Values estimated by a neural network for possibly hypothetical materials.

| Formula | Space group | Case | Theory | Remark | Result |
|---|---|---|---|---|---|
| cubic PtSbTe | P213 | - | ML-r2SCAN meta-GGA | - | predicted band gap Eg 0.00 eV |
| HfO2(001) (Pbca) with a CaGa4O7(100) overlayer, coincidence cell 2 | - | - | ML-r2SCAN+rVV10 with HSE06 band edges | - | valence band offset ΔEv (positive if lower in HfO2) 0.64 eV |
| Sr16Mg3Mn8Co2O36 | Cmc21 | - | ML-r2SCAN+U | - | bulk elastic modulus 116 GPa |
| triclinic Bi7PmLa7IO32 | P1 | - | ML-r2SCAN meta-GGA | - | modulus of elasticity in shear 46.6 GPa |
| monoclinic UPb3Na2S6 (80-1) surface | C2/m | - | ML-r2SCAN+rVV10 | - | ionisation energy 4.27 eV |
| monoclinic diantimony tritelluride (Sb2Te3) | C2/m | Zr on the Sb site, optimal growth conditions for forming the defect | ML-r2SCAN+rVV10 with HSE06 band edges | further charges may be stable | formation energy (EF = Eg/2) 0.55 eV |
| monoclinic ordered CuAlTe0.5S1.5 | C2 | - | ML-r2SCAN+rVV10 | - | isotropic average of the lattice thermal conductivity tensor at 300 K without isotopic disorder (phonon Boltzmann equation, r2SCAN meta-GGA) 5.6 W/mK |
| Ag2ZnGeS4 | Pmn21 | Zn on Ag's site, in the growth that favours it most | ML-r2SCAN with HSE06 band edges | further charges may be stable | formation energy (EF = Eg/2) 0.49 eV |
| AgGa | R-3m | (01-12) surface | ML-RPBE | - | E_ads(N) from RPBE 1.14 eV |
| tetragonal Au2La2O2TeS | P4mm | - | ML-HSE06 hybrid DFT | - | high-frequency dielectric constant ε∞ 7.57 |
| GaSb/In0.4375Al0.5625As on GaSb(110) | - | - | ML-HSE06 + SOC | this method failed a lab check | valence band offset ΔEv (positive if lower in In0.4375Al0.5625As) 0.75 eV |
| Ta2C on AlSb(001) | - | - | ML-r2SCAN with HSE06 band edges | this method failed a lab check | n-type barrier height 0.90 eV |
| Ga26AlN27 | Fm-3m | at 300 K | ML-r2SCAN meta-GGA | - | isotopically pure κph 7.9 W/mK |
| tetragonal InMnYGe2 | I-4m2 | - | ML-r2SCAN meta-GGA | - | modulus of elasticity in shear 32.0 GPa |
| CuF2 | P42/mnm | at 300 K | ML-r2SCAN+U | - | isotopically pure κph 7.5 W/mK |
| monolayer Bi2Te3 on W(111) | - | - | ML-r2SCAN+rVV10 with HSE06 band edges | this method failed a lab check | n-type barrier height -0.69 eV |